Machine-learning estimates, not calculations

| crystal | method | remark | result |
|---|---|---|---|
| Cmcm YGe3(001) on Fm-3m Ni(110) | ML-r²SCAN+rVV10 | - | work of interfacial separation 3.46 J/m² |
| Si-terminated 312 MAX-structured Ti3SiC2(0001)–Mg(0001) interface | ML-r²SCAN+rVV10 | this method has passed no lab check, and failed one on pairs that react | work of separation (WoS) 1.86 J/m² |
| Bi4Te3(10-14) (R-3m)/KLaS2(0001) (R-3m) interface | ML-r²SCAN+rVV10 | - | work of interfacial separation 0.23 J/m² |
| TiSi(110) (Pnma)/LaGa2(10-12) (P6/mmm) interface | ML-r²SCAN+rVV10 | - | work of interfacial separation 2.11 J/m² |
| NiSi2(110) (Fm-3m)/Pd7Se2(001) (P21/c) interface | ML-r²SCAN+rVV10 | - | work of interfacial separation 2.61 J/m² |
| Y-terminated aluminium diboride-structured YB2(11−21)–CuZn(110) interface | ML-r²SCAN+rVV10 | this method has passed no lab check, and failed one on pairs that react | work of separation (WoS) 2.08 J/m² |
| LiC(011) (Immm)/Zr3GeO8(001) (I-42m) interface | ML-r²SCAN+rVV10 | - | work of interfacial separation 1.05 J/m² |
| Sm2O2S(0001) (P-3m1)/TiO2(110) (P42/mnm) interface | ML-r²SCAN+rVV10 | - | work of interfacial separation 1.24 J/m² |
| matlockite-structured LaOCl(001)–Pd(001) interface | ML-r²SCAN+rVV10 | this method failed a lab check: a work of adhesion's change between two substrates | work of separation (WoS) 0.74 J/m² |
| Fd-3m ZrW2(110) on Immm Na2PtO2(011) | ML-r²SCAN+rVV10 | this method failed a lab check: work of separation | work of interfacial separation 1.45 J/m² |
| Fd-3m SrPd2(111) on I4/mmm Mn2Au(110) | ML-r²SCAN+rVV10 | - | work of interfacial separation 1.88 J/m² |
| LaSeF(0001) (P63/mmc)/CaZn2P2(10-11) (P-3m1) interface | ML-r²SCAN+rVV10 | - | work of interfacial separation 0.73 J/m² |
| Mo3B2(100) (P4/mbm)/PtO2(010) (Pnnm) interface | ML-r²SCAN+rVV10 | this method failed a lab check: work of separation | work of interfacial separation 4.46 J/m² |
| Fm-3m ScAs(100) on I41/amd TaBO4(110) | ML-r²SCAN+rVV10 | this method failed a lab check: work of separation | work of interfacial separation 0.74 J/m² |
| P-6m2 NbN(10-10) on Imm2 Cu2GeTe3(121) | ML-r²SCAN+rVV10 | - | work of interfacial separation 0.63 J/m² |
| FeNi3(111) (Pm-3m)/Nb(110) (Im-3m) interface | ML-r²SCAN+rVV10 | - | work of interfacial separation 4.74 J/m² |
| V3Sb(110) (Pm-3n)/Na2Se(110) (Fm-3m) interface | ML-r²SCAN+rVV10 | this method failed a lab check: work of separation | work of interfacial separation 1.52 J/m² |
| PtGe2(010) (Pnnm)/NbO(100) (Pm-3m) interface | ML-r²SCAN+rVV10 | - | work of interfacial separation 2.82 J/m² |
| HfSiS(001) (P4/nmm)/AlTi4N3(0001) (P63/mmc) interface | ML-r²SCAN+rVV10 | - | work of interfacial separation 3.08 J/m² |
| MoO2(100) (P42/mnm)/Ir(100) (Fm-3m) interface | ML-r²SCAN+rVV10 | - | work of interfacial separation 2.72 J/m² |
| BaAg2(112) (Imma)/PtSi(100) (Pnma) interface | ML-r²SCAN+rVV10 | - | work of interfacial separation 2.12 J/m² |
| YCo5(11-21) (P6/mmm)/Ni2In3(01-11) (P-3m1) interface | ML-r²SCAN+rVV10 | - | work of interfacial separation 2.8 J/m² |
| AlSb(110) (F-43m)/Zn2SnO4(100) (Imma) [spinel (110)] interface | ML-r²SCAN+rVV10 | - | work of interfacial separation 1.71 J/m² |
| P63/mmc Mo2GaC(10-10) on F-43m HoNiSb(110) | ML-r²SCAN+rVV10 | this method failed a lab check: work of separation | work of interfacial separation 1.93 J/m² |
| CrB4(001) (Pnnm)/Nb2AlC(0001) (P63/mmc) interface | ML-r²SCAN+rVV10 | - | work of interfacial separation 5.28 J/m² |
| Si3N4(0001) (β-silicon nitride type)–Pb(001) interface | ML-r²SCAN+rVV10 | this method failed its lab check | work of separation (WoS) 0.73 J/m² |
| ThGe(100) (Fm-3m)/Gd2BiO2(001) (I4/mmm) interface | ML-r²SCAN+rVV10 | - | work of interfacial separation 2.1 J/m² |
| TaNi2(001) (I4/mmm)/CuSe2(001) (Pnnm) interface | ML-r²SCAN+rVV10 | - | work of interfacial separation 3.13 J/m² |
| VB(010) (Cmcm)/YCuO2(11-20) (P63/mmc) interface | ML-r²SCAN+rVV10 | this method failed a lab check: work of separation | work of interfacial separation 2.58 J/m² |
| Fm-3m Ba2MgWO6(110) on Fd-3m Si(110) | ML-r²SCAN+rVV10 | - | work of interfacial separation 1.56 J/m² |
| Pm-3m Sc3InN(110) on Pm-3m TiRu(100) | ML-r²SCAN+rVV10 | - | work of interfacial separation 3.15 J/m² |
| Pm-3m TaIr3(100) on P4/mmm CuAu(101) | ML-r²SCAN+rVV10 | - | work of interfacial separation 3.99 J/m² |